{"compound": "Ba3YBi12Sb36Pt16", "space_group": "Pm-3m", "method": "ML-DFT (r2SCAN)", "bulk modulus B [GPa]": 84}
{"compound": "Tm2HgS4", "space_group": "Fd-3m", "method": "ML-DFT (r2SCAN)", "high-frequency dielectric constant": 6.8}
{"compound": "Na3ErBr6", "space_group": "C2", "method": "ML-r2SCAN+rVV10", "ΔHf [eV per atom]": -1.9}
{"compound": "CaVN2", "space_group": "P4/nmm", "system": "(111) surface", "method": "ML-DFT (r2SCAN)", "E_surf [J/m2]": 1.1}